Machine-learning estimates, not calculations

{"compound": "Pm-3m ScPd3(100) on Ccce AuSn4(010)", "method": "ML-estimated r²SCAN+rVV10", "work of separation [J/m²]": 2.71}
{"compound": "Pm-3m ScPt(111) on Fm-3m SnTe(111)", "method": "ML-estimated r²SCAN+rVV10", "remark": "this method failed a lab check: work of separation", "work of separation [J/m²]": 1.71}
{"compound": "film of Sn(100) on SrMoO3(110)", "method": "ML-estimated r²SCAN+rVV10", "remark": "this method has passed no lab check, and failed one on pairs that react", "work of separation [J/m²]": 1.04}
{"compound": "Al(111)/ZrW2(110)", "method": "ML-estimated r²SCAN+rVV10", "work of separation [J/m²]": 4.39}
{"compound": "P63/mmc Ti2GaC(10-10) on Immm Nb3B4(001)", "method": "ML-estimated r²SCAN+rVV10", "work of separation [J/m²]": 4.17}
{"compound": "Im-3m Ta(110) on I-42d CdSiAs2(110)", "method": "ML-estimated r²SCAN+rVV10", "remark": "this method failed a lab check: work of separation", "work of separation [J/m²]": 2.93}
{"compound": "I41/amd Sn(110) on Fm-3m Xe(100)", "method": "ML-estimated r²SCAN+rVV10", "remark": "this method failed a lab check: work of separation", "work of separation [J/m²]": 0.18}
{"compound": "Pm-3m TbZn(100) on Fd-3m TiW(100) [bcc (100)]", "method": "ML-estimated r²SCAN+rVV10", "work of separation [J/m²]": 3.26}
{"compound": "Sn(100) on TiSi2(111) (C54 structure)", "method": "ML-estimated r²SCAN+rVV10", "remark": "this method has passed no lab check, and failed one on pairs that react", "work of separation [J/m²]": 1.11}
{"compound": "Sb2Se3(100)/CuBr(100)", "method": "ML-estimated r²SCAN+rVV10", "work of separation [J/m²]": 0.39}
{"compound": "film of Bi(0001) on PbF2(111)", "method": "ML-estimated r²SCAN+rVV10", "remark": "this method failed a lab check: a work of adhesion's change between two substrates", "work of separation [J/m²]": 0.29}
{"compound": "Pm-3n W(100) on P-43m Cu3NbSe4(100)", "method": "ML-estimated r²SCAN+rVV10", "remark": "this method failed a lab check: work of separation", "work of separation [J/m²]": 2.27}
{"compound": "TiN(100)/YSb(100)", "method": "ML-estimated r²SCAN+rVV10", "work of separation [J/m²]": 1}
{"compound": "P63/mmc AuSn(0001) on Cmc21 Ag5SbS4(110)", "method": "ML-estimated r²SCAN+rVV10", "remark": "this method failed a lab check: work of separation", "work of separation [J/m²]": 1.23}
{"compound": "NiSi(001)/Mo5Ge3(100)", "method": "ML-estimated r²SCAN+rVV10", "work of separation [J/m²]": 2.92}
{"compound": "Im-3m Cs(110) on Pnma BaCeO3(001)", "method": "ML-estimated r²SCAN+rVV10", "remark": "this method failed a lab check: work of separation", "work of separation [J/m²]": 0.51}
{"compound": "RbTbS2(10-14)/RbTbSe2(10-14)", "method": "ML-estimated r²SCAN+rVV10", "work of separation [J/m²]": 1.03}
{"compound": "P6/mmm FeSn(0001) on I41/amd Sn(101)", "method": "ML-estimated r²SCAN+rVV10", "work of separation [J/m²]": 2.16}
{"compound": "Fm-3m TiC(100) on P213 OsSi(100)", "method": "ML-estimated r²SCAN+rVV10", "remark": "this method failed a lab check: work of separation", "work of separation [J/m²]": 3.23}
{"compound": "Mo(100)/Ti3Al(10-10)", "method": "ML-estimated r²SCAN+rVV10", "work of separation [J/m²]": 4.8}
{"compound": "R-3m BaTiF6(10-10) on C2/c YNbO4(010)", "method": "ML-estimated r²SCAN+rVV10", "work of separation [J/m²]": 0.63}
{"compound": "Ti2O(10-10)/AuZn(110)", "method": "ML-estimated r²SCAN+rVV10", "work of separation [J/m²]": 3.71}
{"compound": "NiAl(110)/Ta5N6(0001)", "method": "ML-estimated r²SCAN+rVV10", "work of separation [J/m²]": 2.62}
{"compound": "R-3m NaN3(01-12) on C2/m Zn2V2O7(021)", "method": "ML-estimated r²SCAN+rVV10", "work of separation [J/m²]": 0.29}